Rough figures, taken from calculations and perturbed at random.

The approximate DFT-r2SCAN data give the (3+/4+) transition level above the valence band for the W(In)–Zr(In) pair in bixbyite diindium trioxide as 1.5 eV.
We report the approximate DFT-HSE06 (-/0) acceptor level above the valence band for Pt on Si's site next to Sn on Si's site in diamond cubic Si (Fd-3m) as 1.4 eV.
The approximate PBE0 number for the (3-/-) transition level above the valence band of S on O's site next to a vacancy of Ga in beta-Ga2O3 (C2/m) (remark: S_O–v_Ga can rearrange into a lower defect) is 3.26 eV.
The approximate DFT-r2SCAN prediction for the (0/2+) transition level above the valence band of the Al(Zn)–Al(Zn) pair in zinc telluride (ZnTe) (No. 216) is 1.57 eV.
Method: approximate DFT-r2SCAN; property: (-/0) acceptor level above the valence band; structure: the B(Si)–N(O) pair in α-quartz silicon(IV) oxide (No. 154); value: 2.77 eV.
Result for the Mg(Al)–Zn(Al) pair in alpha-aluminum(III) oxide (No. 167), approximate PBE0 level, (0/+) donor level above the valence band: about 0.43 eV.
